amorphous Ta0.58Al0.25Ca0.11Nb0.06O2.08 was studied in ML-r2SCAN+rVV10 (remark: a learned potential made the glass), where its energy of formation equals -3.10 eV per atom.
orthorhombic lanthanum indium silicide (La5In2Si2) (space group Cmce) was studied in ML-r2SCAN, quasi-harmonic to first order, where its r²SCAN orientation-averaged coefficient of linear thermal expansion at 300 K equals 12.0 ppm/K.
Within ML-r2SCANh, monoclinic cadmium beryllium telluride (CdBe2Te3) (space group Cc) (remark: without LO-TO splitting) is found to have a highest-frequency Γ mode without LO–TO splitting of 478 cm⁻¹.
Within ML-r2SCAN with hybrid band edges, amorphous Mg0.7Y0.3O1.15 on GaN (remark: a learned potential made the glass; this method failed a lab check) is found to have an electron injection barrier of 1.06 eV.